# Values estimated by a neural network for possibly hypothetical materials

Fd-3m Si(100) on R-3m SnSb2Te4(0001); ML-r2SCAN+rVV10 with HSE06 band edges; ΔEv (Si relative to SnSb2Te4) -0.33 eV
BaPr2Y2O7 [Cmc21]; ML-DFT-HSE06 (remark: 4f levels left out); predicted energy gap 5.29 eV
a-Sr-H (30 at.% H, balance Sr, 1.947 g/cc); ML-r2SCAN+rVV10 (remark: a learned potential made the glass); ΔE_form -0.28 eV per atom
a-Y0.52Zr0.29Si0.11Hf0.08O1.74; ML-r2SCAN+rVV10 (remark: a learned potential made the glass); Young's modulus 120 GPa
lanthanum bromide (LaBr3) [#63]; ML-r2SCAN+rVV10 (remark: without LO-TO splitting); top zone-centre optical mode 169 cm^-1
La2In [#62], (001) surface; ML-DFT-r2SCAN; F adsorption energy (r2SCAN) -3.17 eV
Nb4N5 contact to InAlAs2(110); ML-DFT-r2SCAN; interface energy per unit area 1.52 J/m^2
AlxGa1−xSb (x = 0.875)/InxAl1−xSb (x = 0.1875) heterostructure on In0.25Al0.75Sb(001); ML-HSE06 with spin–orbit coupling (remark: this method failed a lab check); ΔEv (Al0.875Ga0.125Sb relative to In0.1875Al0.8125Sb) 0.02 eV
film of amorphous Ta0.6Sc0.4O2.1 on InGaAs2; ML-r2SCAN with hybrid band edges (remark: a learned potential made the glass; this method failed a lab check); ΔEc (Ta0.6Sc0.4O2.1 relative to InGaAs2) 2.39 eV
SrCd2Ge3As3P3 [#82], Ge-on-Sr antisite, at the defect's most favorable μ limit; ML-r2SCAN with HSE06 band edges (remark: further charges may be stable); midgap formation energy 1.20 eV
a-Se0.42S0.38As0.2; ML-r2SCAN+D3 (remark: a learned potential made the glass); energy of formation per atom 0.04 eV per atom
SrIn2Si2O8 [#14]; ML-DFT-r2SCAN; electron band mass 0.47 m₀
amorphous Zn75Sn21Ti4 oxide; ML-DFT-r2SCAN (remark: a learned potential made the glass); static k value 14.3
a-Te0.87Se0.07Sb0.06; an ML model of a learned potential; mass per unit volume 5.87 g cm⁻³
Rb3In3Si4O13 [#40]; ML-DFT-r2SCAN; electronic dielectric permittivity εel (r2SCAN meta-GGA) 3.00
In3C2 [#10], (111) surface; ML-DFT-r2SCAN; surface energy per unit area 0.45 J/m^2